{"formula": "MgSnC2O6", "sg": "R-3, no. 148", "case": "(10-14) slab, from the bulk band edges", "xc": "ML-r2SCAN+U", "electron affinity [eV]": 2.37}
{"formula": "PuRb3Cs2O6", "sg": "C2/m, no. 12", "case": "(10-1) slab, from the bulk band edges", "xc": "ML-HSE06", "electron affinity [eV]": 0.91}